Machine-learning estimates, not calculations

When BaF2(110) (Fm-3m) on a SrCeN2(10-14) (R-3m) substrate is calculated with surrogate r2SCAN+rVV10, the work of separation is 0.71 J/m².
We ran surrogate r2SCAN+rVV10 on GeTe(110) (Fm-3m) on a LaCuOSe(102) (P4/nmm) substrate and found that its work of separation is 0.61 J/m².
We ran surrogate r2SCAN+rVV10 on AlInN2(100) (Pmc21) [wurtzite (11-20)] on a FeAs2(010) (Pnnm) substrate and found that its work of separation is 1.56 J/m².
When P63/mmc Ti2AlN(0001) on R-3c Fe2O3(01-12) is calculated with surrogate r2SCAN+rVV10 (remark: this method failed a lab check: work of separation), the work of separation is 4.08 J/m².
When P63/mmc MoS2(0001) on Pnma PbBr2(001) is calculated with surrogate r2SCAN+rVV10, the work of separation is 0.26 J/m².
When Fm-3m ZrO2(111) on Cmcm CaSO4(001) is calculated with surrogate r2SCAN+rVV10, the work of separation is 0.78 J/m².
When Cu3Al(100) (Pmmn) on an Al(110) (Fm-3m) substrate is calculated with surrogate r2SCAN+rVV10, the work of separation is 2.37 J/m².
When Ag2F(10-10) (P-3m1) on a SrSn(010) (Cmcm) substrate is calculated with surrogate r2SCAN+rVV10, the work of separation is 2.01 J/m².
We ran surrogate r2SCAN+rVV10 on CuAl(10-1) (C2/m) on a PbTiO3(100) (Pm-3m) substrate (remark: this method failed a lab check: work of separation) and found that its work of separation is 1.86 J/m².
We ran surrogate r2SCAN+rVV10 on Pd(111) on KBr(110) (rock salt structure) (remark: this method failed a lab check: a work of adhesion's change between two substrates) and found that its work of separation is 0.63 J/m².
When TaN(10-11) (P-62m) on a Nb3B2(110) (P4/mbm) substrate is calculated with surrogate r2SCAN+rVV10, the work of separation is 4.21 J/m².
When Pm-3m CoAl(110) on Pm-3m ScAl3(111) is calculated with surrogate r2SCAN+rVV10, the work of separation is 3.26 J/m².
We ran surrogate r2SCAN+rVV10 on Ru5Si3(010) (Pbam) on a La2O2S(01-11) (P-3m1) substrate (remark: this method failed a lab check: work of separation) and found that its work of separation is 1.32 J/m².
We ran surrogate r2SCAN+rVV10 on Sn(110) (I41/amd) on a CaPtO3(010) (Cmcm) substrate (remark: this method failed a lab check: work of separation) and found that its work of separation is 2.86 J/m².
When Ru2Si(010) (Pnma) on a Na2O(110) (Fm-3m) substrate is calculated with surrogate r2SCAN+rVV10 (remark: this method failed a lab check: work of separation), the work of separation is 1.68 J/m².
When C2/m Al2O3(100) on Fm-3m LiCl(100) is calculated with surrogate r2SCAN+rVV10, the work of separation is 0.28 J/m².
We ran surrogate r2SCAN+rVV10 on MoGe2(100) (Pnma) on a NbAs(001) (I41md) substrate and found that its work of separation is 3.92 J/m².
We ran surrogate r2SCAN+rVV10 on I41md NbP(001) on P-4m2 InGaAs2(100) [zincblende (110)] (remark: this method failed a lab check: work of separation) and found that its work of separation is 2.77 J/m².
When TbZn(110) (Pm-3m) on a Hf(10-11) (P63/mmc) substrate is calculated with surrogate r2SCAN+rVV10, the work of separation is 2.78 J/m².
We ran surrogate r2SCAN+rVV10 on Na2Se(110) (Fm-3m) on a SrZn2P2(10-11) (P-3m1) substrate and found that its work of separation is 0.57 J/m².
We ran surrogate r2SCAN+rVV10 on Ru(10-10) (P63/mmc) on a BaAg5(11-21) (P6/mmm) substrate and found that its work of separation is 2.72 J/m².
When RuSb2(110) (Pnnm) on a GaBO3(10-11) (R-3c) substrate is calculated with surrogate r2SCAN+rVV10, the work of separation is 0.53 J/m².
When HfSi(001) (Pnma) on a CoGe(001) (C2/m) substrate is calculated with surrogate r2SCAN+rVV10, the work of separation is 3.47 J/m².
When Sn(100) (I41/amd) on an IrSi(101) (Pnma) substrate is calculated with surrogate r2SCAN+rVV10, the work of separation is 1.87 J/m².